# Neural-network predictions for possibly hypothetical materials (not calculations)

ML-r²SCAN run on PdBi2/aluminum arsenide (110) Schottky contact finished: interface energy = 0.82 J/m²
ML-r²SCAN run on IrGe/beryllium telluride (110) Schottky contact finished: interface energy = 1.13 J/m²
ML-r²SCAN run on dizirconium silicide/gallium arsenide (100) Schottky contact finished: interface energy = 0.13 J/m²
ML-r²SCAN run on RhTe2 on diamond(001) finished: interface energy = 4.33 J/m²
ML-r²SCAN run on IrSn2/gallium nitride (10-10) Schottky contact finished: interface energy = 1.72 J/m²
ML-r²SCAN run on ZrOs2 on InGaP2(110) finished: interface energy = 0.32 J/m²
ML-r²SCAN run on ZrOs/indium arsenide (110) Schottky contact finished: interface energy = 0.43 J/m²
ML-r²SCAN run on Ta2Ni/gallium antimonide (100) Schottky contact finished: interface energy = 0.82 J/m²
ML-r²SCAN run on ZrZn2/AlGaAs2(001) Schottky contact finished: interface energy = 0.19 J/m²
ML-r²SCAN run on tantalum diboride/gallium antimonide (110) Schottky contact finished: interface energy = 1.30 J/m²
ML-r²SCAN run on Ta3B4/N-terminated diamond(110) Schottky contact finished: interface energy = 5.07 J/m²
ML-r²SCAN run on IrGe/InAlP2(001) Schottky contact finished: interface energy = 0.84 J/m²